Surrogate-model predictions

4H-SiC, single Cl interstitial next to a single Cu interstitial | ML-HSE06 | binding energy of the pair in charge state -2: 0.31 eV
monoclinic HfO2 (P21/c), Na interstitial as a nearest neighbour of an interstitial Cr atom | ML-HSE06 | binding energy with pair and constituents neutral: 1.15 eV